Machine-learning estimates, not calculations

{"compound": "cubic CaF2", "system": "Cd on Ca's site next to interstitial Ni", "method": "ML-predicted HSE06", "remark": "shallow levels aren't counted", "+3/+2 thermodynamic level below the CBM [eV]": 8.5}
{"compound": "hexagonal La2O3", "system": "Te at a site normally held by O adjacent to Mg occupying one La site", "method": "ML-estimated HSE06", "remark": "shallow levels aren't counted", "charge transition level (+5/+3) below the conduction band minimum [eV]": 4.29}
{"compound": "antiferrodistortive SrTiO3", "system": "Mo on Sr's site next to Sb on Sr's site", "method": "ML-predicted HSE06", "remark": "shallow levels aren't counted", "charge transition level (+7/+6) below the conduction band minimum [eV]": 2.18}
{"compound": "alpha-SnO", "space_group": "P4/nmm", "system": "Sc_Sn-Y_Sn complex", "method": "estimated HSE06", "remark": "shallow levels aren't counted", "transition level below conduction band (+2/0) [eV]": 0.55}
{"compound": "tetragonal germanium dioxide", "system": "vanadium at an interstitial site paired with P replacing O", "method": "ML-HSE06", "remark": "shallow levels aren't counted", "(4+/6+) charge transition level below the CBM [eV]": 3.3}
{"compound": "HfZrO4", "space_group": "Pc", "system": "nearest-neighbor pair of a beryllium interstitial and substitutional rhenium on the zirconium sublattice, an ordered alloy", "method": "ML-estimated HSE06", "remark": "shallow levels aren't counted", "transition level below conduction band (+1/-1) [eV]": 1.14}
{"compound": "hafnon, HfSiO4", "system": "Cl_i defect immediately neighbouring the Nb_Si substitutional defect", "method": "surrogate HSE06", "remark": "shallow levels aren't counted", "distance of the +2/+1 level below the conduction band [eV]": 4.51}
{"compound": "rock-salt MgO", "system": "complex of a C_O substitution and the Mg vacancy", "method": "surrogate HSE06", "remark": "shallow levels aren't counted", "+4/+3 transition level relative to the CBM (downward) [eV]": 5.58}
{"compound": "wurtzite ZnO", "space_group": "P63mc", "system": "nearest-neighbour pair of As occupying one Zn site and substitutional Sb on the Zn site", "method": "surrogate HSE06", "remark": "shallow levels aren't counted", "+2/+1 thermodynamic level below the CBM [eV]": 0.2}
{"compound": "wurtzite BeO", "system": "nearest-neighbour pair of In occupying one Be site and Ta on the Be sublattice", "method": "ML-predicted HSE06", "remark": "shallow levels aren't counted", "-2/-3 transition level relative to the CBM (downward) [eV]": 0.39}
{"compound": "wurtzite AlN", "system": "interstitial Fe next to interstitial H", "method": "ML-estimated HSE06", "remark": "shallow levels aren't counted", "+3/+2 transition level relative to the CBM (downward) [eV]": 5.04}
{"compound": "4H-SiC", "system": "F_Si-C_i pair", "method": "ML-estimated HSE06", "remark": "shallow levels aren't counted", "depth of the +2/+1 level below the CBM [eV]": 2.81}
{"compound": "rutile SnO2", "space_group": "P42/mnm", "system": "C on the Sn site paired with Ca replacing a Sn atom", "method": "ML-estimated HSE06", "remark": "shallow levels aren't counted", "charge transition level (-1/-2) below the conduction band minimum [eV]": 1.13}
{"compound": "polar orthorhombic HfO2", "space_group": "Pca21", "system": "N_i interstitial beside a vacancy on the O site", "method": "surrogate HSE06", "remark": "shallow levels aren't counted", "CBM-referenced depth of ε(-1/-3) [eV]": 0.54}
{"compound": "germanium", "system": "Zn_Ge-Fe_i pair", "method": "surrogate HSE06", "remark": "shallow levels aren't counted", "0/-1 level below the conduction band minimum [eV]": 0.54}
{"compound": "C", "space_group": "Fd-3m", "system": "S on C's site next to interstitial vanadium (V, which isn't a vacancy)", "method": "surrogate HSE06", "remark": "shallow levels aren't counted", "transition level below conduction band (+2/+1) [eV]": 4.01}